ML-RPBE gives the (112̄0) facet of Ir₃Si₂ [P6̄m2] a ΔE_N (RPBE) of 0.0 eV.
ML-r²SCAN predicts that the (111) facet of Al₄YCa [F4̄3m] has a H adsorption energy (r2SCAN) of -0.6 eV.
ML-RPBE predicts that the (010) surface of Mg3Rh3Zn [Cmmm] has a ΔE_H (RPBE) of -0.6 eV.
ML-RPBE gives the (010) facet of InNb₄Zr₂ [Cmmm] a ΔE_N (RPBE) of -2.4 eV.
an ML model of the study of adsorption in HSE06+D4 (starting from r²SCAN's structures) gives the (100) facet of Al₂Se₃S₃ [Imm2] a ΔE_ads of S (HSE06-D4) of 0.4 eV.
an ML model of the study of adsorption in HSE06+D4 (starting from r²SCAN's structures) gives the (001) facet of Ta₄PdC₄ [I4/m] a ΔE_ads of O (HSE06-D4) of -0.8 eV.
ML-RPBE gives the (101) facet of Zn₆Au₂Ca [P4/mmm] a ΔE_O (RPBE) of -0.5 eV.
ML-RPBE gives the (010) facet of Co₂ZrSiC [Cmcm] a ΔE_H (RPBE) of -0.5 eV.
ML-r²SCAN predicts that the (110) facet of Co₃Fe₅Al₄S₁₄ [F4̄3m] has an OH adsorption energy (r2SCAN) of -0.7 eV.
ML-RPBE predicts that the (01-14) surface of Pd2Ga2Si [P-3m1] has a ΔE_H (RPBE) of 0.1 eV.
ML-r²SCAN predicts that the (332) facet of Fe₅GeB₂ [I4/mcm] has a CO adsorption energy (r2SCAN) of -1.8 eV.
ML-RPBE predicts that the (110) facet of SnGa₂Nb₂Si [Pm] has a ΔE_OH* (RPBE) of -0.8 eV.